All results below come from a machine-learned surrogate that estimates what the named method would give; none is a calculation or measurement. Some random noise has been added.

The estimated r2SCAN+rVV10 relaxed film-substrate work of separation for ZrO2(001) (tetragonal zirconia structure) covered first with Ti at a dose of 1.3e15 cm^-2 and then with Ni(111) (remark: this method failed a lab check: a work of adhesion's change between two substrates) is about 2.75 J/m2.
Evaluating the work of separation (relaxed separated slabs minus the joined interface, per unit area, with the impurity on its preferred side) for the Sr(111)/Al-ended Ti2AlC(0001) (211 MAX structure) interface with 1.2e15 P atoms per square centimetre (remark: this method has passed no lab check, and failed one on pairs that react) with estimated r2SCAN+rVV10 gives 1.6 J/m2.
What does estimated r2SCAN give for the relaxed separation energy per unit area of a layer of Nb(110) on a substrate of Ta2C(01-11) (anti-CdI2 structure) with 8.0 atoms of Cr per square nanometre sandwiched between them (remark: not checked against measurements)? 4.4 J/m².
For Ga(010) on bixbyite-type Y2O3(110) with Mn at a dose of 3.8e14 cm^-2 trapped beneath the film (remark: not checked against measurements), the estimated r2SCAN relaxed work of adhesion is 0.8 J/m².
Here the relaxed work of separation (impurity left on the energetically preferred surface) for Bi(0001) on W-ended W2B(001) (CuAl2 structure) with 13.0 F atoms per square nanometre trapped beneath the film (remark: not checked against measurements) is given by estimated r2SCAN as 0.04 J/m2.
In this work, the relaxed work of adhesion for K(110) in contact with Si-ended La2SiO5(010) (X1 oxyorthosilicate structure) across an interface containing P at an areal density of 4.8 nm^-2 (remark: this method failed a lab check: a work of adhesion's change between two substrates) at the estimated r2SCAN+rVV10 level is 0.7 J/m².
Q: What is the estimated r2SCAN+rVV10 interfacial work of separation (both surfaces relaxed, impurity retained by the one that binds it more strongly) for Ag(111) on Ca-ended orthorhombic perovskite-type CaSnO3(010) with Si at 1/4 monolayer coverage between them (remark: this method failed a lab check: a work of adhesion's change between two substrates)? A: 1.33 J/m2.
With estimated r2SCAN, the relaxed work of separation (cost per unit area of detaching the film, with the impurity on the more favourable face) for Ni(111) in contact with corundum-type Ga2O3(0001) across an interface containing an amount of S equivalent to 1/3 ML (remark: not checked against measurements) is 0.12 J/m2.
Turning to an overlayer of Ir(111) on rutile-type RuO2(110) with 2/3 ML of S at the buried interface (remark: this method has passed no lab check, and failed one on pairs that react), the estimated r2SCAN+rVV10 work of separation (relaxed, with the impurity staying on whichever surface gives the lower energy) amounts to 0.78 J/m2.
When C-ended ζ-Fe2N-type W2C(110) coated with In(101), with 13.8 atoms/nm² of B at the boundary (remark: not checked against measurements) is treated with estimated r2SCAN, the relaxed film-substrate work of separation is about 0.8 J/m2.
The estimated r2SCAN data give the relaxed work of separation (cost per unit area of detaching the film, with the impurity on the more favourable face) for Au(111) in contact with rock salt-type NaF(001) across an interface containing H at a dose of 1.2e15 cm^-2 (remark: not checked against measurements) as 0.0 J/m2.
The estimated r2SCAN+rVV10 data give the impurity-modified work of separation for CoSi2(110) (fluorite structure) covered first with Cr at 5.0 atoms per nm² and then with Bi(0001) (remark: this method has passed no lab check, and failed one on pairs that react) as 1.4 J/m².
[estimated r2SCAN] The work of separation (relaxed, with the impurity staying on whichever surface gives the lower energy) for Co(0001) bonded to orthorhombic perovskite-type LaScO3(100) with S impurities at 1.0e15 cm⁻² in between (remark: not checked against measurements) is 0.2 J/m².
